Compound  Symmetry  Case  Functional  Valence band maximum below the vacuum level [eV]
(10$\bar{1}$2) InP surface  P6$_{3}$mc  from the bulk band edges  ML-r2SCAN+rVV10  5.3
(100) Ni$_{3}$ZrO$_{5}$ surface  Pca2$_{1}$  from the bulk band edges  ML-HSE06  6.2
(2$\bar{1}$$\bar{1}$1) CeFeBr$_{6}$ surface  P$\bar{3}$1m  from the bulk band edges  ML-HSE06  7.5
(100) LaBiS$_{3}$ surface  P2$_{1}$/c  from the bulk band edges  ML-r²SCAN  5.3
(11$\bar{2}$0) PbRhIO$_{6}$ surface  P312  from the bulk band edges  ML-r²SCAN  6.1
Na9CoGe6O18  P2/m  (110) surface, from the bulk band edges  ML-HSE06  6.2
(101) Hf$_{5}$H$_{6}$N$_{3}$NaO$_{7}$ surface  P2$_{1}$/m  from the bulk band edges  ML-r2SCAN+rVV10  4.5
CdSe  P3221  (10-12) surface, from the bulk band edges  ML-HSE06  6.1